Estimates for ideal, clean interfaces

{"compound": "Pm-3m FeCo(110) on P3121 AlPO4(0001)", "method": "estimated r2SCAN+rVV10", "remark": "this method failed a lab check: work of separation", "work of separation [J/m2]": 1.41}
{"compound": "Fm-3m Co2MnGe(110) grown on Immm K2PtS2(011)", "method": "estimated r2SCAN+rVV10", "remark": "this method failed a lab check: work of separation", "work of separation [J/m2]": 0.89}
{"compound": "I4/mmm La2BiO2(101) on P63/mmc Cr2AlC(0001)", "method": "estimated r2SCAN+rVV10", "work of separation [J/m2]": 2.23}
{"compound": "Fm-3m Pd(111) grown on P312 SrGeTeO6(11-22)", "method": "estimated r2SCAN+rVV10", "remark": "this method failed a lab check: work of separation", "work of separation [J/m2]": 1.2}
{"compound": "P6/mmm NbAu2(10-11) on Fm-3m Mg2Sn(110)", "method": "estimated r2SCAN+rVV10", "remark": "this method failed a lab check: work of separation", "work of separation [J/m2]": 2.14}
{"compound": "Fm-3m Cu(111) grown on P-421m BaSe3(100)", "method": "estimated r2SCAN+rVV10", "remark": "this method failed a lab check: work of separation", "work of separation [J/m2]": 1.69}
{"compound": "Ibam Ba2ZnSb2(010) grown on P-421m BaSe3(001)", "method": "estimated r2SCAN+rVV10", "work of separation [J/m2]": 0.82}
{"compound": "Cmcm ScSi(001) grown on I4/m Zr5Te4(110)", "method": "estimated r2SCAN+rVV10", "work of separation [J/m2]": 1.28}
{"compound": "Pm-3m SrMg(110) on P-6m2 LiPd(10-10)", "method": "estimated r2SCAN+rVV10", "work of separation [J/m2]": 2.41}
{"compound": "Im-3m V(111) grown on P-62m CaAgAs(10-10)", "method": "estimated r2SCAN+rVV10", "remark": "this method failed a lab check: work of separation", "work of separation [J/m2]": 3.24}
{"compound": "I-42d CuInSe2(110) grown on R-3m RbTmS2(10-14)", "method": "estimated r2SCAN+rVV10", "work of separation [J/m2]": 0.51}
{"compound": "Pm-3m NbRh3(111) on Pm-3m ZrRh3(111)", "method": "estimated r2SCAN+rVV10", "work of separation [J/m2]": 5.51}
{"compound": "P6/mmm BaAg5(0001) on Fd-3m ZnFe2O4(111)", "method": "estimated r2SCAN+rVV10", "remark": "this method failed a lab check: work of separation", "work of separation [J/m2]": 1.8}
{"compound": "C2/m Pt3Si(110) grown on R-3 ZnPtF6(01-12)", "method": "estimated r2SCAN+rVV10", "remark": "this method failed a lab check: work of separation", "work of separation [J/m2]": 0.95}
{"compound": "I-42d CdSiAs2(101) grown on Pm-3m BaSnO3(110)", "method": "estimated r2SCAN+rVV10", "work of separation [J/m2]": 0.81}
{"compound": "P21212 Pd7Se4(110) grown on Pbcm TlF(001)", "method": "estimated r2SCAN+rVV10", "remark": "this method failed a lab check: work of separation", "work of separation [J/m2]": 0.69}